Machine-learning estimates, not calculations

formula, space group, system, method, result
4H-SiC, -, substitutional Co on the C sublattice diffusing with a C vacancy in charge state +2, ML-r2SCAN, activation energy for migration 4.99 eV
Ga2O3, -, "Ni interstitial in charge state 0, β-phase", estimated r2SCAN, kinetic barrier to long-range diffusion 0.36 eV
TiO2, P42/mnm, "migration of interstitial Cu, rutile, charge +3", ML-r2SCAN, migration energy 0.52 eV
YOF, R-3m, "interstitially diffusing Ru, q = +1, rhombohedral", surrogate r2SCAN, rate-limiting migration barrier 2.25 eV